# Predictions of a model fitted to DFT for possibly hypothetical materials (not simulated directly)

ML-r2SCAN run on Ni6RbGe4 in P-6m2, No. 187 finished: elastic stiffness C33 = 180 GPa
ML-r2SCAN run on V2Li2SeS3 in Pmc2_1, No. 26 finished: vib. free energy (100 K) = 43 meV atom⁻¹